Output of a DFT surrogate for materials that may not exist

Calculations on interstitial F in SnS2 (space group Fd-3m) with an ML model of the study of a defect (r²SCAN, against HSE06's band edges) (remark: further charges may be stable) yield an E_form (mid-gap Fermi level, growth conditions favoring the defect) of 1.03 eV.